Surrogate-model predictions

At the ML-r2SCAN level, vacancy-assisted F on Si sites (with V_Si) in the -1 charge state in SiC (4H) shows a diffusion barrier of 5.95 eV.
At the ML-predicted HSE06 level, the Zn_B-H_i complex in cubic BAs (F-43m) shows a complex binding energy with E_F at mid-gap of 0.89 eV.
At the ML-predicted HSE06 level, the 1NN complex of the Mg-on-Zn substitution with As at a site normally held by O in crystalline InGaZnO4, with Ga and Zn ordered in rows (remark: shallow levels aren't counted) shows a ε(+3/+2) − E_V of 1.23 eV.
According to ML-estimated HSE06, the Si-on-B substitution next to one P atom in place of a host B atom in cubic BN has a binding energy in the neutral charge state of 0.87 eV.
According to ML-predicted HSE06, interstitial Cu beside interstitial Cl in diamond cubic Si has a binding energy for E_F pinned at the conduction band's bottom of 0.88 eV.
According to ML-HSE06, Ga substituting for Si directly beside one Cl atom in an interstitial position in HfSiO4 (I41/amd) has a binding energy (attraction positive) for Ga_Si(0) + Cl_i(+2) → Ga_Si–Cl_i(+2) of 1.01 eV.
According to surrogate r2SCAN, interstitial Bi in charge state +1 in InP (zinc-blende) has a migration barrier of 0.98 eV.
At the ML-estimated r2SCAN level, the 0 state of Cr_int in rhombohedral YOF shows a rate-limiting migration barrier of 1.83 eV.
According to surrogate HSE06, a Li interstitial next to a Li atom at an interstitial site in beta-Si3N4 (remark: shallow levels aren't counted) has a transition level for +2/0 relative to the VBM of 3.56 eV.
According to estimated HSE06, Sc on the Zr sublattice next to substitutional C on the Zr site in baddeleyite (ZrO2) (remark: shallow levels aren't counted) has a (+1/0) level measured from the valence band maximum of 0.8 eV.
At the ML-estimated HSE06 level, the 1NN complex of an interstitial F atom with an extra C atom between lattice sites in SiGe, ordered as zinc blende (the real alloy is random) shows a binding energy (positive if they attract) (C_i(+1) + F_i(-1) → C_i–F_i(0)) of 1.25 eV.
According to estimated HSE06, the Hf_Ga-F_i complex in wurtzite GaN (remark: shallow levels aren't counted) has a E(+1/0) − E_VBM of 0.23 eV.
At the ML-estimated HSE06 level, the Ta_Hf substitutional defect immediately neighbouring interstitial C in HfO2 (Pca21) shows a complex binding energy, Ta_Hf(+1) + C_i(+4) → Ta_Hf–C_i(+5) of -0.33 eV.
At the ML-estimated HSE06 level, an extra, interstitial Cl atom beside Hf in place of one Al atom in θ-Al2O3 shows a neutral binding energy of 3.02 eV.
According to ML-predicted HSE06, a complex of a La_O substitution and Sn substituting for La in hexagonal La2O3 (remark: shallow levels aren't counted) has a transition level below conduction band (+6/+4) of 3.25 eV.
At the surrogate r2SCAN level, He_int in charge state +2 in CdTe (zinc-blende) shows a long-range migration barrier of 0.65 eV.